Na<sub>2</sub>O<sub>8</sub>PtSe<sub>2</sub> (P1); ML-r2SCAN meta-GGA; static relative permittivity: 6.5